Surrogate-model predictions

ML-predicted r²SCAN+rVV10 gives antifluorite Ir$_{2}$P (100) on an orthorhombic YSi (111) substrate an ideal work of separation (W$_{sep}$) of 4.68 J/m2.

ML-predicted r²SCAN+rVV10 gives cubic NaF (100) on a monoclinic NdPO$_{4}$ (010) substrate an ideal work of separation (W$_{sep}$) of 0.46 J/m2.

ML-predicted r²SCAN+rVV10 gives F-43m BP(110) on Pnnm RuSb2(010) an ideal work of separation (W$_{sep}$) of 1.48 J/m2.

ML-predicted r²SCAN+rVV10 gives cubic ZnSe (111)A on a cubic GaAs (111)A substrate an ideal work of separation (W$_{sep}$) of 0.87 J/m2.

ML-predicted r²SCAN+rVV10 predicts that β-DyH$_{2}$ (111) on a trigonal BaMg$_{2}$Bi$_{2}$ (10$\bar{1}$1) substrate (remark: this method failed a lab check: work of separation) has an ideal work of separation (W$_{sep}$) of 0.76 J/m2.

ML-predicted r²SCAN+rVV10 predicts that body-centered cubic V (111) on a cubic NiAl (111) substrate has an ideal work of separation (W$_{sep}$) of 6.16 J/m2.

ML-predicted r²SCAN+rVV10 predicts that Cmcm YGe(001) on Pm-3m TmAu(110) has an ideal work of separation (W$_{sep}$) of 1.88 J/m2.

ML-predicted r²SCAN+rVV10 gives I4/m Zr5Te4(110) on P-4m2 Si3Ge(110) [diamond structure (100)] (remark: this method failed a lab check: work of separation) an ideal work of separation (W$_{sep}$) of 1.29 J/m2.

ML-predicted r²SCAN+rVV10 gives cubic BeS (100) on a monoclinic ScNbO$_{4}$ (110) substrate an ideal work of separation (W$_{sep}$) of 1.44 J/m2.

ML-predicted r²SCAN+rVV10 predicts that rutile-type IrO$_{2}$ (110) on a tetragonal KN$_{3}$ (001) substrate (remark: this method failed a lab check: work of separation) has an ideal work of separation (W$_{sep}$) of 1.45 J/m2.

ML-predicted r²SCAN+rVV10 gives cubic Ca (111) on an orthorhombic MgGeN$_{2}$ (100) substrate (remark: this method failed a lab check: work of separation) an ideal work of separation (W$_{sep}$) of 2.27 J/m2.

ML-predicted r²SCAN+rVV10 predicts that hexagonal ScB$_{2}$ (10$\bar{1}$1) on a cubic V$_{3}$Ge (110) substrate has an ideal work of separation (W$_{sep}$) of 4.16 J/m2.

ML-predicted r²SCAN+rVV10 gives tetragonal Cu$_{2}$S (101) on an orthorhombic CaSnO$_{3}$ (010) substrate an ideal work of separation (W$_{sep}$) of 0.79 J/m2.

ML-predicted r²SCAN+rVV10 predicts that cubic ZrRu (100) on a tetragonal Cu$_{2}$CdGeSe$_{4}$ (103) substrate (remark: this method failed a lab check: work of separation) has an ideal work of separation (W$_{sep}$) of 3.17 J/m2.

ML-predicted r²SCAN+rVV10 predicts that orthorhombic FeAl$_{3}$Si$_{2}$ (110) on a rhombohedral Al$_{2}$O$_{3}$ (0001) substrate (remark: this method failed a lab check: work of separation) has an ideal work of separation (W$_{sep}$) of 1.75 J/m2.

ML-predicted r²SCAN+rVV10 predicts that monoclinic NdCuS$_{2}$ (001) on a cubic ZrO$_{2}$ (111) substrate has an ideal work of separation (W$_{sep}$) of 0.84 J/m2.